Rough figures, taken from calculations and perturbed at random.

For Cl hopping between interstitial positions in zinc-blende ZnSe (q=-1), approximate HSE06 gives the energy barrier for three-dimensional migration as about 0.7 eV.
What does approximate r2SCAN give for the energy barrier for three-dimensional migration of W hopping between interstitial positions in ordered zinc-blende Si0.5Ge0.5 (q=0) (remark: At the highest saddle the closed shell isn't the lowest electronic state; If the spin changes on the way, to 2 unpaired electrons, the barrier in r2SCAN could be as low as 2.16 eV; If the spin changes on the way, to 2 unpaired electrons, the barrier in HSE06 could be as low as 2.18 eV; If the spin changes on the way, to 4 unpaired electrons, the barrier in r2SCAN in the smaller cell could be as low as 2.20 eV)? 2.78 eV.
Approximate HSE06 (0 0 1) in-plane migration barrier for migration of the Ni(Be)–V(Be) pair in wurtzite BeO (q=-2, unpaired electrons: 2): 2.31 eV.
The approximate r2SCAN result for the [1 0 0] migration barrier of Co hopping between interstitial positions in ordered ferroelectric Hf0.5Zr0.5O2 (q=0, unpaired electrons: 1) is about 1.82 eV.
At the approximate HSE06 level, the energy barrier for three-dimensional migration for Mn hopping between interstitial positions in zinc-blende BN (q=+2, unpaired electrons: 1) (remark: If the spin changes on the way, to 3 unpaired electrons, the barrier in r2SCAN could be as low as 2.72 eV; If the spin changes on the way, to 3 unpaired electrons, the barrier in HSE06 could be as low as 2.59 eV) is about 2.90 eV.
Within the approximate r2SCAN approximation, the energy barrier for three-dimensional migration for Fe hopping between interstitial positions in rhombohedral LaAlO3 (q=0) (remark: At the highest saddle the closed shell isn't the lowest electronic state; If the spin changes on the way, to 2 unpaired electrons, the barrier in r2SCAN could be as low as 1.96 eV; If the spin changes on the way, to 2 unpaired electrons, the barrier in HSE06 could be as low as 1.80 eV) takes the value 2.4 eV.
With approximate HSE06, the (0 0 1) in-plane migration barrier for migration of the F(O)–V(O) pair in tetragonal ZrO2 (q=+1) (remark: At the highest saddle the closed shell isn't the lowest electronic state) is about 2.29 eV.
The approximate r2SCAN value of the [0 0 1] migration barrier for Li hopping between interstitial positions in α-quartz GeO2 (q=+1) is about 0.45 eV.
When As migration by the interstitial mechanism in SrTiO3 (I4/mcm, tetragonal, charge +5) is treated with approximate HSE06, the energy barrier for three-dimensional migration is 1.81 eV.
The approximate HSE06 functional places the [0 0 1] migration barrier for Mn migration by the interstitial mechanism in Si2N2O (Cmc21, orthorhombic, charge +2, unpaired electrons: 5) at about 0.56 eV.
Our approximate r2SCAN estimate of the energy barrier for three-dimensional migration for Sb hopping between interstitial positions in bixbyite Sc2O3 (q=+1) is 2.63 eV.
